Approximate values from a learned model for materials that may not exist (not first-principles results).

two-layer Al₂Te₃
functional: ML-r2SCAN+rVV10
remark: this method failed a lab check
work of separation: 0.221 J/m²

two-layer PaSe₃
functional: ML-r2SCAN+rVV10
remark: this method failed a lab check
work of separation: 0.341 J/m²

two-layer Ni₃Cl₈
functional: ML-r2SCAN+rVV10
remark: this method failed a lab check
work of separation: 0.237 J/m²

two-layer VNi₂Te₂
functional: ML-r2SCAN+rVV10
remark: this method failed a lab check
work of separation: 0.381 J/m²

bilayer Li2WS4
functional: ML-r2SCAN+rVV10
remark: this method failed a lab check
work of separation: 0.179 J/m²

bilayer SiSeTe
functional: ML-r2SCAN+rVV10
remark: this method failed a lab check
work of separation: 0.259 J/m²

bilayer LuOI
functional: ML-r2SCAN+rVV10
remark: this method failed a lab check
work of separation: 0.265 J/m²

two-layer Ac₂PTe₂
functional: ML-r2SCAN+rVV10
remark: this method failed a lab check
work of separation: 0.288 J/m²

two-layer Ta₂Pd₃Te₅
functional: ML-r2SCAN+rVV10
remark: this method failed a lab check
work of separation: 0.355 J/m²

bilayer NbFe2Te2
functional: ML-r2SCAN+rVV10
remark: this method failed a lab check
work of separation: 0.370 J/m²

two-layer CaZn₂N₂H₁₀
functional: ML-r2SCAN+rVV10
remark: this method failed a lab check
work of separation: 0.343 J/m²

two-layer CuBr₂
functional: ML-r2SCAN+rVV10
remark: this method failed a lab check
work of separation: 0.219 J/m²

two-layer YI₃
functional: ML-r2SCAN+rVV10
remark: this method failed a lab check
work of separation: 0.171 J/m²

two-layer MnTeSe₃
functional: ML-r2SCAN+rVV10
remark: this method failed a lab check
work of separation: 0.356 J/m²

two-layer LiInI₄
functional: ML-r2SCAN+rVV10
remark: this method failed a lab check
work of separation: 0.180 J/m²

two-layer InGaS₃
functional: ML-r2SCAN+rVV10
remark: this method failed a lab check
work of separation: 0.259 J/m²

bilayer ScO3
functional: ML-r2SCAN+rVV10
remark: this method failed a lab check
work of separation: 0.408 J/m²

two-layer ThSe₃
functional: ML-r2SCAN+rVV10
remark: this method failed a lab check
work of separation: 0.277 J/m²

two-layer V₂Pd₃Te₅
functional: ML-r2SCAN+rVV10
remark: this method failed a lab check
work of separation: 0.414 J/m²

bilayer NbSe4I
functional: ML-r2SCAN+rVV10
remark: this method failed a lab check
work of separation: 0.269 J/m²

two-layer Ta₂Te₃
functional: ML-r2SCAN+rVV10
remark: this method failed a lab check
work of separation: 0.352 J/m²

bilayer CoPtTe4
functional: ML-r2SCAN+rVV10
remark: this method failed a lab check
work of separation: 0.720 J/m²

two-layer Nb₂PdTe₆
functional: ML-r2SCAN+rVV10
remark: this method failed a lab check
work of separation: 0.360 J/m²

two-layer WSSe
functional: ML-r2SCAN+rVV10
remark: this method failed a lab check
work of separation: 0.353 J/m²

two-layer SrHI
functional: ML-r2SCAN+rVV10
remark: this method failed a lab check
work of separation: 0.251 J/m²

bilayer PbF4
functional: ML-r2SCAN+rVV10
remark: this method failed a lab check
work of separation: 0.437 J/m²

two-layer Cu₂As₄S₃Cl₂
functional: ML-r2SCAN+rVV10
remark: this method failed a lab check
work of separation: 0.351 J/m²

two-layer TaCoTe₂
functional: ML-r2SCAN+rVV10
remark: this method failed a lab check
work of separation: 0.372 J/m²

two-layer CaPS₃
functional: ML-r2SCAN+rVV10
remark: this method failed a lab check
work of separation: 0.203 J/m²

bilayer MgCl2
functional: ML-r2SCAN+rVV10
remark: this method failed a lab check
work of separation: 0.168 J/m²

two-layer NaInI₄O₁₂
functional: ML-r2SCAN+rVV10
remark: this method failed a lab check
work of separation: 0.756 J/m²

bilayer CdBr2
functional: ML-r2SCAN+rVV10
remark: this method failed a lab check
work of separation: 0.185 J/m²